Values estimated by a neural network for known or invented materials (not calculations).

[ML-r2SCAN with HSE06's shift] amorphous 61SnO2-39ZrO2 (mol%) (remark: a learned potential made the glass; this method failed a lab check): estimated Tauc gap energy ET = 3.46 eV
[ML-r2SCAN] Ni63P30Fe7 amorphous alloy (remark: a learned potential made the glass): density = 7.42 g cm⁻³
[ML-r2SCAN] CoAl on CdS(0001): interfacial energy σ = 0.78 J/m²
[ML-r2SCAN] La2Ir5Co12 (R3m): estimated E_gap = 0.00 eV
[ML-r2SCAN] Sr12GeSi5 (Immm): ΔHf = -0.42 eV atom⁻¹
[ML-r2SCAN+rVV10 with HSE06 band edges] VSe2 contact to ML PtS2 (remark: this method failed a lab check): φBn = 0.94 eV
[ML-r2SCAN+rVV10] InGaP2 (001) [zincblende (100)] covered by Ag2SiS3 (10-1) (remark: this method failed a lab check): ideal work of separation (W_sep) = 0.74 J/m²
[ML-r2SCAN+rVV10 with HSE06 band edges] Fm-3m NiSi2(111) on I-42d AgInS2(110) (remark: this method failed a lab check): φBn = 0.09 eV
[ML-r2SCAN+rVV10] KNa3Al4Si4O16 (P21) (remark: without LO-TO splitting): ω_max(Γ) = 1129 1/cm
[ML-r2SCAN with HSE06 band edges] Cu2Sb on 3C-SiC(001) (remark: this method failed a lab check): φBn = 0.39 eV
[ML-RPBE] YGa4B (P6/mmm), (10-10) face: nitrogen adsorption energy calculated with the RPBE functional = -0.24 eV
[ML-r2SCAN+rVV10] LiCs2ICl2 (P21/m): ΔHf = -2.07 eV atom⁻¹
[an ML model of the study of a defect (r2SCAN, against HSE06's band edges)] Sr2La2O5 (C2/m), interstitial Cu (remark: further charges may be stable): defect formation enthalpy at mid-gap EF under the growth conditions most favourable to the defect = 1.94 eV
[ML-r2SCAN+U+rVV10] Mn2IrBr6 (C2/m): me* = 1.88 m₀
[ML-r2SCAN] Mg2CoIrGa2 (P-4m2): incompressibility = 101 GPa
[ML-HSE06] In2WO5 (P21/c), (101) face, from the bulk band edges: ionization potential = 5.96 eV